{"compound": "C6H2F4(100)", "space_group": "P21/c, No. 14", "method": "ML-r2SCAN+rVV10", "surface energy γ [J m-2]": 0.12}
{"compound": "ThCu5Si", "space_group": "Pnma", "system": "(010) surface", "method": "ML-r2SCAN+rVV10", "work function [eV]": 4.03}